# Predictions of a model fitted to DFT for materials that may not exist (not first-principles results)

ML-r2SCAN+rVV10 predicts that non-crystalline Si₀.₆₄Al₀.₃₆O₁.₂₃₅N₀.₃₉ (remark: a learned potential made the glass) has a ρ of 2.73 g/cc.
ML-r2SCAN+rVV10 gives non-crystalline 56.9Ta₂O₅-15.5Al₂O₃-20.7ZrO₂-6.9BaO (mol%) (remark: a learned potential made the glass) a ρ of 6.75 g/cc.
ML-r2SCAN+rVV10 predicts that non-crystalline 69.3MgO-30.7P₂O₅ (mol%) (remark: a learned potential made the glass) has a ρ of 2.86 g/cc.
ML-DFT (r2SCAN) gives non-crystalline Zr₅₉N₁₉Nb₁₂W₁₀ (remark: a learned potential made the glass) a ρ of 7.76 g/cc.
ML-r2SCAN+rVV10 predicts that non-crystalline 97In₂O₃-3Al₂O₃ (mol%) (remark: a learned potential made the glass) has a ρ of 6.81 g/cc.
ML-r2SCAN+rVV10 gives non-crystalline 64HfO₂-26ZrO₂-10TiO₂ (mol%) (remark: a learned potential made the glass) a ρ of 7.95 g/cc.
ML-r2SCAN+rVV10 gives amorphous Ti67Hf25Nb8 oxide (remark: a learned potential made the glass) a ρ of 5.47 g/cc.
ML-r2SCAN+rVV10 predicts that amorphous S85Al15 oxynitride with 71% N (remark: a learned potential made the glass) has a ρ of 3.10 g/cc.
ML-r2SCAN+rVV10 predicts that non-crystalline Si₀.₈₅Al₀.₁₅O₀.₇₅₂N₀.₇₈₂ (remark: a learned potential made the glass) has a ρ of 2.81 g/cc.
ML-r2SCAN+rVV10 gives non-crystalline 50.4In₂O₃-25.6ZnO-9.6Ga₂O₃-14.4SnO₂ (mol%) (remark: a learned potential made the glass) a ρ of 6.55 g/cc.
ML-DFT (r2SCAN) gives non-crystalline Nb₃₉B₄₀Si₁₇P₄ (remark: a learned potential made the glass) a ρ of 6.36 g/cc.
ML-DFT (r2SCAN) predicts that a-W₅₇Pt₂₀Co₁₇B₆ (remark: a learned potential made the glass) has a ρ of 16.63 g/cc.
ML-r2SCAN+rVV10 gives non-crystalline Si₂₀Sb₁₁Te₂₉Se₄₀ (remark: a learned potential made the glass) a ρ of 4.33 g/cc.
ML-r2SCAN+rVV10 predicts that amorphous Hf60Zr30Y10 oxide (remark: a learned potential made the glass) has a ρ of 7.89 g/cc.
ML-r2SCAN+rVV10 predicts that non-crystalline Hf₀.₆₆Si₀.₃₄O₀.₈₁₉N₀.₇₈₇ (remark: a learned potential made the glass) has a ρ of 7.81 g/cc.
ML-r2SCAN+rVV10 gives amorphous As44Se56 (remark: a learned potential made the glass) a ρ of 4.43 g/cc.